Surrogate-model predictions for possibly hypothetical materials (not calculations)

ML-r²SCAN+rVV10 gives ordered MnTe$_{0.2}$S$_{0.8}$ (I4, no. 79) an estimated least direct gap of 1.25 eV.